Predictions of a model fitted to DFT

compound & space group & functional & remark & result \\
\hline
Bi$_{2}$CdF$_{12}$ & P-1, #2 & ML-r2SCAN+rVV10 & - & bulk modulus 23.9 GPa \\
Ni$_{3}$In$_{2}$Sn & P6/mmm, #191 & ML-HSE06 & - & predicted band gap 0.00 eV \\
NaMo$_{2}$(P$_{2}$O$_{7}$)$_{2}$ & P1, #1 & ML-r2SCAN+U & - & mean electron effective mass 12.7 electron masses \\
Si$_{2}$N$_{2}$O(010) deposited on cubic ZrO$_{2}$(110) & - & ML-r2SCAN+rVV10 & this method failed a lab check & work of separation 2.62 J/m² \\